Estimates from a network trained on simulations for real and hypothetical materials.

We ran ML-HSE06 + SOC on zinc oxide/Mg<sub>0.25</sub>Cd<sub>0.125</sub>Zn<sub>0.625</sub>O (substrate: GaN(10−10)) (remark: this method failed a lab check) and found that its conduction band lineup (Mg<sub>0.25</sub>Cd<sub>0.125</sub>Zn<sub>0.625</sub>O measured from ZnO) is 0.00 eV.

When amorphous Al47La29Ta12Ga12 oxide is calculated with ML-r2SCAN (remark: a learned potential made the glass), the estimated energy gap including band tails is 4.14 eV.

We ran ML-HSE06 on a (31-1) slab of Ca<sub>2</sub>V<sub>3</sub>O<sub>8</sub> (C2/m, no. 12) (from the bulk band edges) and found that its VBM depth below vacuum is 6.13 eV.

We ran ML-r2SCAN on a dilute In solute in Ir (Fm-3m) and found that its heat of solution with respect to the pure elemental solute is 0.51 eV.